## Ga7Ge2 in P-1
ML-DFT (r2SCAN) results
cohesion energy: 3.03 eV/atom

## Ti5Si3N in P6_3/mcm
ML-DFT (r2SCAN) results
cohesion energy: 5.79 eV/atom